Machine-learning estimates, not calculations

ML-predicted HSE06 hybrid DFT predicts that the vacancy-N pair (V$_{\mathrm{Hf}}$–N$_{\mathrm{O}}$) in baddeleyite-type hafnia (remark: shallow levels aren't counted) has a (3+/+) defect level below the bottom of the conduction band of 3.76 eV.